These calculated values have been blurred a little, so none is exact

{"formula": "wurtzite GaN", "case": "Sn occupying one Ga site and the Zn-on-Ga substitution on neighbouring sites", "xc": "approximate HSE06", "binding energy with pair and constituents neutral [eV]": 3.52}
{"formula": "HfZrO4", "sg": "Pc", "case": "single Al atom replacing Hf paired with substitutional Si on the Hf site at nearest-neighbour distance, an ordered alloy", "xc": "approximate HSE06", "remark": "the host may rearrange around Al_Hf–Si_Hf(+1)", "position of the +1/0 level above the VBM [eV]": 0.1}
{"formula": "monoclinic ZrO2", "sg": "P21/c", "case": "tantalum atom occupying a zirconium site", "xc": "approximate HSE06", "ε(+1/0) − E_V [eV]": 4.28}
{"formula": "baddeleyite-type HfO2", "case": "F-on-O substitution as a nearest neighbour of a vacant O site", "xc": "approximate HSE06", "transition level above valence band (-1/-2) [eV]": 5.56}
{"formula": "diamond cubic Si", "case": "gold substituting for silicon paired with a N_Si substitution", "xc": "approximate HSE06", "charge-conserving binding energy for Au_Si(0) + N_Si(0) → Au_Si–N_Si(0) [eV]": 1.55}
{"formula": "rutile GeO2", "case": "single N atom replacing O as a nearest neighbour of F substituting for O", "xc": "approximate HSE06", "transition level above valence band (+1/0) [eV]": 1.7}
{"formula": "SrTiO3", "sg": "I4/mcm", "case": "+1 state of the Cl interstitial, tetragonal", "xc": "approximate r2SCAN", "migration enthalpy (in all three dimensions) [eV]": 1.51}
{"formula": "θ-Al2O3", "case": "nearest-neighbor pair of a vacant O site and substitutional Mg on the Al sublattice", "xc": "approximate HSE06", "neutral complex dissociation energy [eV]": 3.09}
{"formula": "molybdenite (MoS2)", "sg": "P63/mmc", "case": "W on the Mo sublattice next to one H atom in an interstitial position", "xc": "approximate HSE06", "charge-conserving binding energy for W_Mo(0) + H_i(0) → W_Mo–H_i(0) [eV]": 0.24}
{"formula": "cubic BN", "case": "nearest-neighbor pair of the B vacancy and C at a B site", "xc": "approximate HSE06", "transition level below conduction band (+1/0) [eV]": 4.49}
{"formula": "anatase (TiO2)", "case": "Al_Ti-V_O complex", "xc": "approximate HSE06", "pair binding energy (Al_Ti(0) + v_O(+2) → Al_Ti–v_O(+2)) [eV]": 0.37}
{"formula": "zinc-blende ZnS", "case": "first-neighbour pair formed by interstitial H and the Cl-on-S substitution", "xc": "approximate HSE06", "binding energy (positive if they attract) (Fermi level at the conduction band's bottom) [eV]": 0.94}